# Neural-network predictions for materials that may not exist

ML-r2SCAN with spin–orbit coupling gives monoclinic Ca2Cr3O18Pb3Sr (C2/c) a valence spin splitting coefficient α of 0.0000 eV Å.

ML-r2SCAN with spin–orbit coupling predicts that CaTl2InSnBr8 (P-3m1) has a valence spin splitting coefficient α of 0.0000 eV Å.

ML-r2SCAN with spin–orbit coupling predicts that orthorhombic Ga2O5Si (Cmc21) has a valence spin splitting coefficient α of 0.0465 eV Å.

ML-r2SCAN with spin–orbit coupling predicts that orthorhombic AsBCaF10 (Pnma) has a valence spin splitting coefficient α of 0.0000 eV Å.

ML-r2SCAN with spin–orbit coupling predicts that rhombohedral BaK2O8S2 (R-3m) has a valence spin splitting coefficient α of 0.0000 eV Å.

ML-r2SCAN with spin–orbit coupling predicts that orthorhombic As4H5 (Cmce) has a valence spin splitting coefficient α of 0.0000 eV Å.

ML-r2SCAN with spin–orbit coupling predicts that monoclinic Na2O15V4Zn4 (C2/c) has a valence spin splitting coefficient α of 0.0000 eV Å.

ML-r2SCAN with spin–orbit coupling predicts that orthorhombic gallium oxybromide (Pmmn) has a valence spin splitting coefficient α of 0.0000 eV Å.

ML-r2SCAN with spin–orbit coupling predicts that rhombohedral Fr2I5LiRbTe2 (R3m) has a valence spin splitting coefficient α of 0.1346 eV Å.

ML-r2SCAN with spin–orbit coupling predicts that monoclinic BiNa3O8Pa2 (P21/c) has a valence spin splitting coefficient α of 0.0000 eV Å.

ML-r2SCAN with spin–orbit coupling gives rhombohedral C2Rb2Te (R3m) a valence spin splitting coefficient α of 0.0858 eV Å.

ML-r2SCAN with spin–orbit coupling gives monoclinic Cl4Na2O2U (C2/m) a valence spin splitting coefficient α of 0.0000 eV Å.

ML-r2SCAN with spin–orbit coupling predicts that triclinic Al7CsH5O5S (P-1) has a valence spin splitting coefficient α of 0.0000 eV Å.

ML-r2SCAN with spin–orbit coupling gives triclinic C10H20Cl6NiO8S2 (P-1) a valence spin splitting coefficient α of 0.0000 eV Å.

ML-r2SCAN with spin–orbit coupling gives orthorhombic As3LuO9 (Cmcm) a valence spin splitting coefficient α of 0.0000 eV Å.

ML-r2SCAN with spin–orbit coupling gives monoclinic AgH5N2O4Si5 (Pc) a valence spin splitting coefficient α of 0.0831 eV Å.

ML-r2SCAN with spin–orbit coupling predicts that triclinic Ca7CsGa8H11Sn7 (P-1) has a valence spin splitting coefficient α of 0.0000 eV Å.

ML-r2SCAN with spin–orbit coupling predicts that Li2HgSnSe3S (Cm) has a valence spin splitting coefficient α of 0.2309 eV Å.

ML-r2SCAN with spin–orbit coupling predicts that antifluorite dicalcium germanide has a valence spin splitting coefficient α of 0.0000 eV Å.

ML-r2SCAN with spin–orbit coupling gives monoclinic Br12OSc8W3 (C2/c) a valence spin splitting coefficient α of 0.0000 eV Å.

ML-r2SCAN with spin–orbit coupling predicts that monoclinic CeCu2Na2S4 (C2/m) has a valence spin splitting coefficient α of 0.0000 eV Å.

ML-r2SCAN with spin–orbit coupling gives cubic sodium fluoride (Fm-3m) a valence spin splitting coefficient α of 0.0000 eV Å.

ML-r2SCAN with spin–orbit coupling predicts that cubic silver bromide (Fm-3m) has a valence spin splitting coefficient α of 0.0000 eV Å.

ML-r2SCAN with spin–orbit coupling predicts that cubic Ba4BiCdO23P6 (Fm-3m) has a valence spin splitting coefficient α of 0.0000 eV Å.